The following values are all machine-learning estimates of the named functional's results, rather than calculations or measurements. Some random noise has been added.

In the case of the Sc(0001)/TaN-ended Ta₂N(112̄1) interface with 1.1e15 atoms/cm² of H (remark: this method has passed no lab check, and failed one on pairs that react), the relaxed work of separation from surrogate r2SCAN+rVV10 is 2.9 J/m2.
Turning to a F–Hf defect pair (F_{Ge}–Hf_{Si}) in zinc-blende SiGe (modeled as an ordered alloy), the surrogate HSE06 binding energy (positive if they attract) (between neutral defects) amounts to 3.0 eV.
For a system consisting of an extra Au atom between lattice sites sitting between the CuSe₂ (relaxed from COD 4105298) film and the Ge(111) surface (remark: an idealized interface), the surrogate r2SCAN bulk-to-interface transfer energy (dopant energy at the best interface site minus that in the semiconductor) is -1.89 eV.
Note that the surrogate HSE06 binding energy of the complex (positive = bound) for neutral pair from neutral constituents for a complex of a cobalt atom occupying a silicon lattice site and a germanium monovacancy in zinc-blende Si₀.₅Ge₀.₅ (F4̄3m, #216, ordered alloy) is about 1.6 eV.
Applied to the B-on-Si substitution sitting between the NbB₂ film and the Si(110) surface (remark: an idealized interface), surrogate r2SCAN gives the minimum segregation energy (interface minus semiconductor interior, at the most favourable site) as -0.82 eV.
Here the relaxed separation work for the Sr(111)-on-N-ended Ta₂N(1̄21̄1) interface carrying 13.7 C atoms per square nanometre (remark: not checked against measurements) is given by surrogate r2SCAN as 1.7 J/m2.
With exchange and correlation described by surrogate r2SCAN, the energy of segregation (dopant at the optimal interface site minus dopant in the semiconductor) for Te at a site normally held by Ge placed at the Pt-on-Ge(111) interface (remark: an idealized interface) is -2.0 eV.
Method: surrogate HSE06; property: total cluster binding energy; structure: the SeB2V complex in Ge (remark: all defects neutral); value: 2.58 eV.
For the binding energy (positive if they attract) (between neutral defects) for substitutional Cd paired with substitutional Na in Si, the surrogate HSE06 value is 1.69 eV.
The attachment energy (one extra neutral interstitial joining a neutral cluster, positive if bound) for an extra W atom between lattice sites bound to a vacancy whose nearest neighbours include three B in diamond-cubic Ge (Fd3̄m), according to surrogate HSE06, is 4.78 eV.
Note that the surrogate r2SCAN relaxed film-substrate work of separation for a film of Pt₃Sn(111) on MgF₂(101) with 0.19 ML of Mg at the interface (remark: not checked against measurements) is 0.60 J/m2.
